{"compound": "YTeCl", "space_group": "P63mc", "method": "ML-r2SCAN+rVV10 and r2SCAN", "highest infrared-active longitudinal optical mode frequency [cm⁻¹]": 263}
{"compound": "trigonal Tl3La4Ba2B3O14", "space_group": "P-3m1", "method": "ML-r²SCAN", "highest infrared-active longitudinal optical mode frequency [cm⁻¹]": 1282}
{"compound": "orthorhombic SrSiP2C", "space_group": "Pnma", "method": "ML-r²SCAN", "highest infrared-active longitudinal optical mode frequency [cm⁻¹]": 1092}
{"compound": "orthorhombic HgAg2SiO4", "space_group": "Pmn2_1", "method": "ML-r²SCAN", "highest infrared-active longitudinal optical mode frequency [cm⁻¹]": 955}
{"compound": "monoclinic WHoSr2O6", "space_group": "P2_1/c", "method": "ML-r2SCAN+U and HSE06", "highest infrared-active longitudinal optical mode frequency [cm⁻¹]": 745}
{"compound": "trigonal AuAgCl6", "space_group": "P312", "method": "ML-r²SCAN", "highest infrared-active longitudinal optical mode frequency [cm⁻¹]": 355}
{"compound": "rhombohedral K2Se", "space_group": "R-3m", "method": "ML-r2SCAN+rVV10 and r2SCAN", "highest infrared-active longitudinal optical mode frequency [cm⁻¹]": 175}
{"compound": "Ba3SrMg2W2O12", "space_group": "P1", "method": "ML-r²SCAN", "highest infrared-active longitudinal optical mode frequency [cm⁻¹]": 794}
{"compound": "monoclinic TaAg24P7Se32", "space_group": "Cm", "method": "ML-r2SCAN+U and PBEsol+U", "highest infrared-active longitudinal optical mode frequency [cm⁻¹]": 420}
{"compound": "rhombohedral YRbSe2", "space_group": "R-3m", "method": "ML-r2SCAN+rVV10 and r2SCAN", "highest infrared-active longitudinal optical mode frequency [cm⁻¹]": 226}
{"compound": "monoclinic PtRu2B4O10", "space_group": "P2_1/c", "method": "ML-r2SCAN+U and HSE06", "highest infrared-active longitudinal optical mode frequency [cm⁻¹]": 1248}
{"compound": "Be2ScGaO5", "space_group": "Imma", "method": "ML-r²SCAN", "highest infrared-active longitudinal optical mode frequency [cm⁻¹]": 992}
{"compound": "triclinic Mn2Sr2OTe2F2", "space_group": "P-1", "method": "ML-r2SCAN and HSE06", "highest infrared-active longitudinal optical mode frequency [cm⁻¹]": 517}
{"compound": "trigonal BeBaO2", "space_group": "P3_121", "method": "ML-r²SCAN", "highest infrared-active longitudinal optical mode frequency [cm⁻¹]": 904}
{"compound": "Zn2ZrO4", "space_group": "R-3", "method": "ML-r²SCAN", "highest infrared-active longitudinal optical mode frequency [cm⁻¹]": 752}
{"compound": "CaSr2CoO5", "space_group": "I4/mcm", "method": "ML-r2SCAN+U and HSE06", "highest infrared-active longitudinal optical mode frequency [cm⁻¹]": 778}
{"compound": "orthorhombic MgTlF3", "space_group": "Cmcm", "method": "ML-r²SCAN", "highest infrared-active longitudinal optical mode frequency [cm⁻¹]": 555}
{"compound": "monoclinic Al4CaO7", "space_group": "C2/c", "method": "ML-r²SCAN", "highest infrared-active longitudinal optical mode frequency [cm⁻¹]": 1007}
{"compound": "monoclinic MgSb2Te4", "space_group": "C2/m", "method": "ML-r2SCAN+rVV10 and r2SCAN", "highest infrared-active longitudinal optical mode frequency [cm⁻¹]": 232}
{"compound": "monoclinic SnN2O4", "space_group": "C2/c", "method": "ML-r2SCAN and r2SCAN+rVV10", "highest infrared-active longitudinal optical mode frequency [cm⁻¹]": 1632}
{"compound": "Li2CdSiO4", "space_group": "Pmn21", "method": "ML-r²SCAN", "highest infrared-active longitudinal optical mode frequency [cm⁻¹]": 981}
{"compound": "HgCN2", "space_group": "P21/c", "method": "ML-r2SCAN+rVV10 and r2SCAN", "highest infrared-active longitudinal optical mode frequency [cm⁻¹]": 2231}
{"compound": "tetragonal Ga4As3P", "space_group": "I4_1/amd", "method": "ML-r2SCAN+rVV10 and r2SCAN", "highest infrared-active longitudinal optical mode frequency [cm⁻¹]": 368}
{"compound": "K2ScP2S7", "space_group": "P-1", "method": "ML-r2SCAN and r2SCAN+rVV10", "highest infrared-active longitudinal optical mode frequency [cm⁻¹]": 649}